Estimates from a network trained on simulations for known or invented materials

Within ML-r2SCAN on a learned potential's paths, oxygen diffusion via vacancies in Li4P2WO10 (space group #1) (ion charge: -2, path: the easiest) is found to have an E_mig of 0.94 eV.
Within ML-HSE06 on a learned potential's paths, lutetium hopping between interstitial positions in Ti2LuNaO6 (space group #26) (ion charge: 2, path: the easiest) is found to have an E_mig of 2.05 eV.